Learned estimates of DFT results for possibly hypothetical materials (not simulated directly):

Pm-3m FeCo(110) on P63cm YInO3(10-10) was studied in ML-r²SCAN+rVV10 with HSE06 band edges (remark: this method failed a lab check), where its n-SBH equals 0.51 eV.
Within ML-r²SCAN+rVV10 with HSE06 band edges, an orthorhombic TiSi(210)/tetragonal ZrO₂(100) Schottky contact, coincidence cell 2 (remark: this method failed a lab check) is found to have an n-SBH of 1.45 eV.
Within ML-r²SCAN+rVV10 with HSE06 band edges, a trigonal Sb₂Te(0001)/monoclinic MgGeO₃(110) Schottky contact (remark: this method failed a lab check) is found to have an n-SBH of 0.90 eV.
a cubic Au(110)/orthorhombic ThSe₂(101) Schottky contact was studied in ML-r²SCAN+rVV10 with HSE06 band edges (remark: this method failed a lab check), where its n-SBH equals 0.21 eV.